Estimated by a model fitted to DFT

crystal; symmetry; system; theory; migration barrier [eV]
ZnTe (zinc telluride); -; interstitial Au diffusion, q=-1; estimated HSE06; 0.73
C; Fd-3m; Be migration by the interstitial mechanism, diamond-cubic, charge +2; surrogate r²SCAN; 1.3
bixbyite yttrium oxide; Ia3̄, #206; migration of the S_O–V_O pair, q=0; surrogate r²SCAN; 2.9
GaN (gallium nitride); -; migration of the As_N–V_N pair, q=-1; ML-HSE06; 4.51
garnet YAG; Ia3̄d, #230; interstitial Cr diffusion, q=+1; ML-estimated HSE06; 0.75
Ag (silver); -; migration of the F_Ag–V_Ag pair; surrogate r²SCAN; 0.48
GaSb (gallium antimonide); -; interstitial Pt diffusion, q=0; ML-r²SCAN; 0.56
CdTe (cadmium telluride); -; migration of the S_Te–V_Te pair, q=0; ML-HSE06; 1.66